Approximate values: calculated results with some random noise added.

Estimated valence band discontinuity ΔEv (positive if higher in BiOI) for the 2D heterostructure GeS/BiOI (remark: this method failed a lab check: barrier for holes) (approximate r2SCAN+rVV10 with HSE06 band edges): -0.86 eV.
Estimated valence band discontinuity ΔEv (positive if higher in WSTe) for the 2D heterostructure arsenene/WSTe (remark: this method failed a lab check: barrier for holes) (approximate r2SCAN+rVV10 with HSE06 band edges): about 0.6 eV.
Question: For the 2D heterostructure MoSeS/WTeS (remark: this method failed a lab check: barrier for holes), what is the valence band discontinuity ΔEv (positive if higher in WTeS) in approximate r2SCAN+rVV10 with HSE06 band edges? Answer: 0.7 eV.
The approximate r2SCAN+rVV10 with HSE06 band edges data give the valence band discontinuity ΔEv (positive if higher in Mo0.25W0.75Se2) for the 2D heterostructure MgBr2/MoxW1−xSe2 (x = 0.25) (remark: this method failed a lab check: barrier for holes) as 2.7 eV.
System: the 2D heterostructure WTe2/PtTeSe (remark: this method failed a lab check: barrier for holes); functional: approximate r2SCAN+rVV10 with HSE06 band edges; valence band discontinuity ΔEv (positive if higher in PtTeSe): about -0.42 eV.
In approximate r2SCAN+rVV10 with HSE06 band edges, the valence band discontinuity ΔEv (positive if higher in MoSi2N4) associated with the 2D heterostructure MoxW1−xS2 (x = 0.75)/MoSi2N4 (remark: this method failed a lab check: barrier for holes) is about -0.1 eV.
Based on approximate r2SCAN+rVV10 with HSE06 band edges, the valence band discontinuity ΔEv (positive if higher in MoSSe) for GeH on MoSSe (remark: this method failed a lab check: barrier for holes) is estimated at about -0.25 eV.
The entry for the 2D heterostructure PbI2/SnS (remark: this method failed a lab check: barrier for holes) records the approximate r2SCAN+rVV10 with HSE06 band edges valence band discontinuity ΔEv (positive if higher in SnS) as about 1.60 eV.
In this work, the valence band discontinuity ΔEv (positive if higher in WTeS) for the 2D heterostructure SnS2/WTeS (remark: this method failed a lab check: barrier for holes) at the approximate r2SCAN+rVV10 with HSE06 band edges level is about 1.5 eV.
For a system consisting of BiOCl on PbO (remark: this method failed a lab check: barrier for holes), the approximate r2SCAN+rVV10 with HSE06 band edges valence band discontinuity ΔEv (positive if higher in PbO) is 2.6 eV.
Result for MoS2 on PbI2 (remark: this method failed a lab check: barrier for holes), approximate r2SCAN+rVV10 with HSE06 band edges level, valence band discontinuity ΔEv (positive if higher in PbI2): -0.7 eV.
For the 2D heterostructure PtTeS/phosphorene (remark: unreliable, as it has next to no gap; this method failed a lab check: barrier for holes), the valence band discontinuity ΔEv (positive if higher in phosphorene) at the approximate r2SCAN+rVV10 with HSE06 band edges level of theory is about 0.3 eV.
Going by approximate r2SCAN+rVV10 with HSE06 band edges, the valence band discontinuity ΔEv (positive if higher in In2Se3-oct) for the 2D heterostructure HgI2/In2Se3-oct (remark: this method failed a lab check: barrier for holes) should be about -0.2 eV.
Checked the approximate r2SCAN+rVV10 with HSE06 band edges valence band discontinuity ΔEv (positive if higher in Mo0.75W0.25Te2) for the 2D heterostructure WSSe/MoxW1−xTe2 (x = 0.75) (remark: this method failed a lab check: barrier for holes) and got about -0.11 eV.
The entry for the 2D heterostructure BiTeCl/GaSe (remark: this method failed a lab check: barrier for holes) records the approximate r2SCAN+rVV10 with HSE06 band edges valence band discontinuity ΔEv (positive if higher in GaSe) as about 0.68 eV.
